Machine-learning estimates, not calculations

We ran ML-estimated HSE06 on the nearest-neighbour configuration of the P_O substitutional defect and a single W atom replacing Hf in baddeleyite-type HfO2 (remark: shallow levels aren't counted) and found that its position of the +5/+1 level above the VBM is 1.82 eV.

When the 1NN complex of Ge at a site normally held by C with the C vacancy in diamond is calculated with estimated HSE06 (remark: shallow levels aren't counted), the 0/-1 thermodynamic level (from VBM) is 1.85 eV.

We ran ML-estimated HSE06 on the Al_Si-Fe_i complex in β-Si3N4 (remark: shallow levels aren't counted) and found that its transition level for +1/0 relative to the VBM is 1.22 eV.

We ran ML-predicted HSE06 on the Bi_Si-Se_C complex in 3C-SiC (remark: shallow levels aren't counted) and found that its +3/+2 level, VBM-referenced is 1.77 eV.

We ran surrogate HSE06 on the Nb_Al-C_i complex in alpha-Al2O3 (remark: shallow levels aren't counted) and found that its ε(0/-1) − E_V is 5.32 eV.

We ran surrogate HSE06 on the C_N-Mn_Al complex in wurtzite AlN (P63mc) (remark: shallow levels aren't counted) and found that its transition level above valence band (+5/+1) is 0.09 eV.

We ran estimated HSE06 on the C_Hf-Co_i pair in Hf0.5Zr0.5O2 in hafnia's polar orthorhombic form, with Hf and Zr in alternate (001) planes (remark: shallow levels aren't counted) and found that its ε(0/-1) referenced to the valence band edge is 3.96 eV.

We ran surrogate HSE06 on Al substituting for Si in the first coordination shell of a single Lu atom replacing Si in α-quartz SiO2 (remark: shallow levels aren't counted) and found that its -1/-2 level, VBM-referenced is 3.64 eV.

We ran estimated HSE06 on Be replacing a Mo atom next to a W_Mo substitution in 2H-MoS2 (P63/mmc) (remark: shallow levels aren't counted) and found that its transition level for -2/-3 relative to the VBM is 1.09 eV.

We ran ML-predicted HSE06 on the Mo_Si-Si_i complex in diamond cubic Si (Fd-3m) (remark: shallow levels aren't counted) and found that its ε(+1/0) above the valence band maximum is 0.24 eV.

We ran estimated HSE06 on a complex of sulfur in place of one oxygen atom and an extra, interstitial oxygen atom in β-Ga2O3 (remark: shallow levels aren't counted) and found that its transition level above valence band (0/-2) is 3.34 eV.

When a nearest-neighbor pair of yttrium substituting for gallium and potassium on the gallium site in wurtzite GaN (P63mc) is calculated with estimated HSE06 (remark: shallow levels aren't counted), the ε(+1/0) above the valence band maximum is 0.33 eV.